Ba2 Mg6 Zn1 [No. 12] was studied in ML-r2SCAN meta-GGA, where its interband ε_2 at 0.75 eV equals 59.
Within ML-r2SCAN meta-GGA, Rh6 Y5 Zn1 [No. 71] is found to have an interband ε_2 at 0.75 eV of 53.
Within ML-r2SCAN meta-GGA, Mg1 Pd1 Pt6 [No. 123] is found to have an interband ε_2 at 0.75 eV of 82.
Within ML-r2SCAN meta-GGA, Ca2La4PdRu7 [R-3m] is found to have an interband ε_2 at 0.75 eV of 56.
Within ML-r2SCAN meta-GGA, Nb1 Ni1 Rh6 [No. 139] is found to have an interband ε_2 at 0.75 eV of 109.
Within ML-r2SCAN meta-GGA, Cu5 Sr2 Zn5 [No. 47] is found to have an interband ε_2 at 0.75 eV of 44.4.
Ce5PdSb2 [Pbam] was studied in ML-r2SCAN meta-GGA, where its interband ε_2 at 0.75 eV equals 39.2.
Within ML-r2SCAN meta-GGA, Co1 Cu6 Mg1 [No. 123] is found to have an interband ε_2 at 0.75 eV of 62.